Machine-learning estimates, not calculations

ZnWO<sub>4</sub>(010) with an In(001) overlayer by surrogate r2SCAN+rVV10 (remark: this method failed a lab check: work of separation) -> work of separation 0.45 J m⁻²
rhombohedral InSe(0001) with a Pd<sub>3</sub>Te<sub>2</sub>(021) overlayer by surrogate r2SCAN+rVV10 (remark: this method failed a lab check: work of separation) -> work of separation 0.51 J m⁻²
Fm-3m Ag(100) on I-42d CdSnAs2(100) by surrogate r2SCAN+rVV10 (remark: this method failed a lab check: work of separation) -> work of separation 1.07 J m⁻²
CdP<sub>2</sub>(100) with a VIr<sub>3</sub>(110) overlayer by surrogate r2SCAN+rVV10 (remark: this method failed a lab check: work of separation) -> work of separation 2.78 J m⁻²
Ba<sub>3</sub>GeO(010) with a PrAlO<sub>3</sub>(01-12) overlayer by surrogate r2SCAN+rVV10 -> work of separation 1.88 J m⁻²
NbB(010) with a Nb<sub>3</sub>Ge(100) overlayer by surrogate r2SCAN+rVV10 -> work of separation 4.69 J m⁻²
Sr-terminated SrHfO<sub>3</sub>(101) with a Pb(111) overlayer by surrogate r2SCAN+rVV10 (remark: this method failed a lab check: a work of adhesion's change between two substrates) -> work of separation 0.54 J m⁻²
I4/mmm WSi2(001) on F-43m TbNiSb(110) by surrogate r2SCAN+rVV10 (remark: this method failed a lab check: work of separation) -> work of separation 2.51 J m⁻²
SrTl(111) with a Sb(0001) overlayer by surrogate r2SCAN+rVV10 -> work of separation 0.81 J m⁻²
C-terminated Ti<sub>3</sub>AlC(001) with a Ce(111) overlayer by surrogate r2SCAN+rVV10 (remark: this method has passed no lab check, and failed one on pairs that react) -> work of separation 2.72 J m⁻²
R-3m PtCoO2(01-12) on P-3m1 TiS2(0001) by surrogate r2SCAN+rVV10 (remark: this method failed a lab check: work of separation) -> work of separation 0.77 J m⁻²
Fm-3m ScSb(100) on I-4 ZnIn2Te4(100) by surrogate r2SCAN+rVV10 (remark: this method failed a lab check: work of separation) -> work of separation 0.31 J m⁻²
Fm-3m Ag(111) on P-62m Pd2Ge(10-10) by surrogate r2SCAN+rVV10 -> work of separation 2.32 J m⁻²
Fm-3m K2S(111) on F-43m CdTe(111)A by surrogate r2SCAN+rVV10 -> work of separation 0.51 J m⁻²
NiSi(001) with a PdGa(110) overlayer by surrogate r2SCAN+rVV10 -> work of separation 3.2 J m⁻²
ZnPtF<sub>6</sub>(01-12) with a BiAlO<sub>3</sub>(11-20) overlayer by surrogate r2SCAN+rVV10 -> work of separation 1.51 J m⁻²
BaZnF<sub>4</sub>(010) with a hexagonal ZnS(10-10) [4H polytype] overlayer by surrogate r2SCAN+rVV10 -> work of separation 0.48 J m⁻²
P63mc InN(0001)A on R-3 CrI3(0001) by surrogate r2SCAN+rVV10 -> work of separation 0.36 J m⁻²
CaS(100) with an YGe<sub>3</sub>(001) overlayer by surrogate r2SCAN+rVV10 (remark: this method failed a lab check: work of separation) -> work of separation 0.65 J m⁻²
BeF<sub>2</sub>(10-10) with a NiSi(001) overlayer by surrogate r2SCAN+rVV10 (remark: this method failed a lab check: work of separation) -> work of separation 0.56 J m⁻²
Mo<sub>3</sub>Ga(100) with a MgAu(100) overlayer by surrogate r2SCAN+rVV10 -> work of separation 2.99 J m⁻²
BeS(100) with a HfO<sub>2</sub>(001) (Pbca) overlayer by surrogate r2SCAN+rVV10 -> work of separation 1.59 J m⁻²
Pm-3m LaMg(110) on Pm-3m PrHg(110) by surrogate r2SCAN+rVV10 -> work of separation 1.89 J m⁻²
SrHfO<sub>3</sub>(001) with a HfH<sub>2</sub>(112) overlayer by surrogate r2SCAN+rVV10 (remark: this method failed a lab check: work of separation) -> work of separation 2.12 J m⁻²